Machine-learning estimates, not calculations

compound & theory & remark & work of separation per unit area [J/m2] \\
\hline
body-centered cubic Ta (100)/trigonal Mg3Sb2 (01-11) & ML-predicted r2SCAN+rVV10 & this method failed a lab check: work of separation & 2.14 \\
rhombohedral PdCoO2 (01-12)/CsCl-type ErMg (110) & ML-predicted r2SCAN+rVV10 & - & 3.92 \\